Estimates, from a fitted model

# ML-estimated zero-frequency dielectric constant; ML-estimated formation energy [eV/atom]; ML-estimated energy gap [eV]
YTiNbO6 = 25.2, -3.4, 3.62
CsBi3Se8O21 = 18.3, -1.1, 3.58
MnP2F12 = 3.74, -2.8, 7.62
MgAs2 = 13.3, -0.41, 1.58
Ba2DyNb0.97Ta0.03Ce0.018O6.04 = 40.8, -3.4, 3.76
TmTiTaO6 = 26.2, -3.4, 3.60
SrHfCo3F15 = 6.4, -2.9, 3.15
TmO(OH) = 13.4, -2.9, 5.66